Estimates for ideal, clean interfaces

1. Nb(110) on TaN(11−20) (ε-TaN structure): ML-r2SCAN+rVV10 (remark: this method has passed no lab check, and failed one on pairs that react) work of separation 3.88 J/m2
2. film of Pm3̄m FeNi₃(110) on Pm3̄m BaNbO₃(100): ML-r2SCAN+rVV10 work of separation 2.74 J/m2
3. film of Fm3̄m CsF(100) on Fm3̄m ZrO₂(111): ML-r2SCAN+rVV10 work of separation 0.63 J/m2
4. P212121 BaSiO3(001) on I-42d AgGaSe2(101): ML-r2SCAN+rVV10 work of separation 0.46 J/m2
5. film of Cmcm Sr₂Ta₂O₇(010) on P2₁3 OsSi(110): ML-r2SCAN+rVV10 work of separation 0.92 J/m2
6. Mg-terminated MgB₂(0001) with a CuZn(110) overlayer: ML-r2SCAN+rVV10 (remark: this method has passed no lab check, and failed one on pairs that react) work of separation 2.43 J/m2
7. film of Fm3̄m LaSe(100) on I4/mmm OsAl₂(001): ML-r2SCAN+rVV10 (remark: this method failed a lab check: work of separation) work of separation 1.66 J/m2
8. film of F4̄3m NiMnSb(111) on R3̄m TlErS₂(0001): ML-r2SCAN+rVV10 (remark: this method failed a lab check: work of separation) work of separation 1.04 J/m2
9. Pnma SrCaGe(001) on I4122 CdAs2(100): ML-r2SCAN+rVV10 work of separation 1.8 J/m2
10. film of I4̄2m Zr₃GeO₈(001) on P3̄m1 Cs₂PtC₂(112̄0): ML-r2SCAN+rVV10 work of separation 0.79 J/m2
11. film of P6₄22 TaSi₂(101̄1) on Ibam Ti₆Ge₅(110): ML-r2SCAN+rVV10 work of separation 3.34 J/m2
12. film of Fm3̄m ScSb(100) on P3₁21 B₂O₃(011̄1): ML-r2SCAN+rVV10 (remark: this method failed a lab check: work of separation) work of separation 0.34 J/m2
13. film of P4/mmm BaNb₄O₆(001) on P4₂/mnm GeO₂(100): ML-r2SCAN+rVV10 (remark: this method failed a lab check: work of separation) work of separation 1.41 J/m2
14. film of I4̄2d ZnSnSb₂(101) on Pnnm PtO₂(100): ML-r2SCAN+rVV10 work of separation 2.28 J/m2
15. film of P2/c ZnWO₄(010) on R3̄ NiTiO₃(101̄1): ML-r2SCAN+rVV10 work of separation 1.13 J/m2
16. film of Cmc2₁ Si₂N₂O(110) on Pbcn MgNb₂O₆(110): ML-r2SCAN+rVV10 work of separation 1.73 J/m2
17. film of I4̄2d MgGeAs₂(110) on Fm3̄m Mg₂Sn(111): ML-r2SCAN+rVV10 work of separation 0.81 J/m2
18. P-421c Pd4Se(001) on P4/nmm Ta2Se(001): ML-r2SCAN+rVV10 work of separation 1.49 J/m2
19. film of P6/mmm ZrB₂(101̄1) on R3̄c Fe₂O₃(101̄1): ML-r2SCAN+rVV10 (remark: this method failed a lab check: work of separation) work of separation 3.16 J/m2
20. film of Fm3̄m Rh₂P(110) on Fm3̄m Al(111): ML-r2SCAN+rVV10 work of separation 3.21 J/m2
21. Ti-terminated CaTiO₃(010) with a Pd(111) overlayer: ML-r2SCAN+rVV10 (remark: this method failed a lab check: a work of adhesion's change between two substrates) work of separation 1.33 J/m2
22. film of I4/mcm CuAl₂(110) on I4/mcm Ni₂B(110): ML-r2SCAN+rVV10 work of separation 4.1 J/m2
23. film of C222₁ Y₃TaO₇(100) on P4₂/nmc ZrO₂(100): ML-r2SCAN+rVV10 work of separation 2.25 J/m2
24. film of F4̄3m DyNiSb(100) on I4/mmm Sr₂TiO₄(001): ML-r2SCAN+rVV10 work of separation 1.26 J/m2
25. film of Fm3̄m Al(100) on Fm3̄m Ar(100): ML-r2SCAN+rVV10 (remark: this method failed a lab check: work of separation) work of separation 0.16 J/m2
26. R-3 ZnTiO3(0001) on Fm-3m PbS(111): ML-r2SCAN+rVV10 work of separation 0.72 J/m2
27. film of C2/m TaSb₂(201̄) on I4₁/amd ZrSiO₄(110): ML-r2SCAN+rVV10 (remark: this method failed a lab check: work of separation) work of separation 0.34 J/m2
28. film of P6₃/mmc Ta₂AlC(0001) on P6/mmm AlB₂(101̄1): ML-r2SCAN+rVV10 work of separation 4.73 J/m2
29. film of Fd3̄m TiW(100) [bcc (100)] on Fddd TiGe₂(010): ML-r2SCAN+rVV10 work of separation 3.35 J/m2
30. film of P1̄ Mg₂V₂O₇(010) on P3̄m1 MgBe₂N₂(0001): ML-r2SCAN+rVV10 work of separation 0.71 J/m2
31. film of Pnnm FeAs₂(010) on P3̄1m PbSb₂O₆(101̄1): ML-r2SCAN+rVV10 work of separation 1 J/m2
32. film of Pm3̄m Ti₃AlC(100) on R3̄m HgIn(011̄2): ML-r2SCAN+rVV10 work of separation 2.11 J/m2